Properties predicted by machine learning for possibly hypothetical materials (not simulated directly)

Q: What does ML-r2SCAN with HSE06 band edges give for a film of PtSn2 on Si(111), with Ba segregation (remark: this method failed a lab check)?
A: The n-type Schottky barrier is 0.63 eV.

Task: estimate the ML-r2SCAN with HSE06 band edges result for PtIn2 on CdZnTe2(110) (remark: this method failed a lab check).
Answer: n-type Schottky barrier 0.66 eV

Task: estimate the ML-DFT (r2SCAN) result for glassy Ge0.39Hf0.3Si0.16Ba0.15O0.336N1.009 (remark: a learned potential made the glass).
Answer: static dielectric constant 15.3

Task: estimate the ML-r2SCAN, quasi-harmonic to first order result for TiFeCoAl (space group F-43m).
Answer: r²SCAN orientation-averaged coefficient of linear thermal expansion at 300 K 6.9 10⁻⁶/K

Q: What does ML-DFT (r2SCAN) give for orthorhombic Cu2PtRuO5 (space group Cmmm)?
A: The Drude plasma frequency is 1.48 eV.

Q: What does ML-DFT (r2SCAN) give for a film of YIr2 on SiGe(001)?
A: The interface energy is 0.05 J/m².

Q: What does ML-r2SCAN+rVV10 with HSE06 band edges give for S vacancy in Cu2ZnSnS4 (space group P-42c) (in the growth that favours it most) (remark: further charges may be stable)?
A: The E_form (EF at midgap) is 1.18 eV.

Task: estimate the ML-r2SCAN+rVV10 result for Cmcm TiSi2(010) on P63/m Sr3GaN3(0001) (remark: this method failed a lab check).
Answer: work of separation per unit area 2.04 J/m²